{"formula": "CaSnF6", "sg": "Iba2", "xc": "ML-r²SCAN", "shear modulus [GPa]": 14.3}
{"formula": "orthorhombic LaAm3N4", "sg": "Cmmm, no. 65", "xc": "ML-r²SCAN", "shear modulus [GPa]": 70}
{"formula": "MgZn3Se4", "sg": "I-42m", "xc": "ML-r²SCAN", "shear modulus [GPa]": 25.6}
{"formula": "hexagonal YIr3B2", "sg": "P6/mmm, no. 191", "xc": "ML-LDA", "shear modulus [GPa]": 140}